Approximate values: calculated results with some random noise added.

What does approximate r2SCAN+rVV10 with HSE06 band edges give for the valence offset (film less substrate) of orthorhombic germanium selenide (001) deposited on orthorhombic neodymium gallate (100) (remark: 4f levels left out)? about 2.9 eV.
The segregation energy (from the interior of InP) for Sc in place of Al or In at the interface of In0.5Al0.5As on InP(001) (1.43×10¹⁴ per cm²), according to approximate DFT-HSE06, is about -0.01 eV.
Result for the (H_i–C_N) defect complex in hexagonal BN (remark: C_N–H_i(-2) is lower with its parts further apart), approximate DFT-HSE06 level, metastable transition level below conduction band (-1/-2): 1.30 eV.
With the approximate DFT-r2SCAN functional, the energy relative to the main interface site (in place of Si, in the interior of Si) for Bi in place of Ge or Si at the interface of Si on Si0.75Ge0.25(001) (1.66×10¹⁴ per cm²) (remark: the alloy is an ordered stand-in) works out to about 0.04 eV.
The approximate DFT-HSE06 functional places the binding energy (positive if they attract) (between neutral defects) for the (Cu_Zn–Al_Zn) defect complex in zincite (OZn) at 0.5 eV.
Approximate r2SCAN with HSE06 band edges | a film of titanium monoboride on boron phosphide (110) (remark: this method failed its lab check) | electron barrier | 1.3 eV
Based on approximate DFT-r2SCAN, the migration barrier (in all three dimensions) for interstitial helium diffusion in Co (P63/mmc, hcp) is estimated at about 0.28 eV.
The short answer is that the approximate r2SCAN+rVV10 work of separation for P-3m1 BaMg2As2(10-11) on Pnma SnSe(100) is about 0.27 J/m².
Next is vanadium in the Ag matrix (T = 600 K), where approximate DFT-r2SCAN puts the segregation energy at the deepest site at about 0.05 eV.
For reference, the approximate DFT-r2SCAN top of the highest hop in which the guest moves for the aluminum–vacancy pair moving on the copper sublattice in Cu (Fm-3m, fcc) is about 0.6 eV.
Within approximate DFT-HSE06, the binding energy (positive if they attract) (between neutral defects) for the (Mg_Si–Ga_Si) defect complex in 4H-CSi comes to about 0.41 eV.
The approximate DFT-r2SCAN number for the segregation energy at the deepest site of Ga in Ru at 800 K is about -0.77 eV.
Here the segregation energy (from the interior of AlAs) for Mg in place of Al or Ga at the interface of AlAs on GaAs(001) (1.56×10¹⁴ per cm²) is given by approximate DFT-r2SCAN as about -0.12 eV.
The approximate DFT-r2SCAN value of the upper bound on the migration barrier (in all three dimensions) for interstitial hydrogen diffusion in Ga2O3 (C2/m, β-phase, charge state +1) is about 1.4 eV.
For cubic zirconia(111) covered by hexagonal palladium monotelluride (0001) (remark: this method failed a lab check: a barrier's change between two metals on one substrate), approximate r2SCAN+rVV10 with HSE06 band edges gives the hole barrier as 3.8 eV.
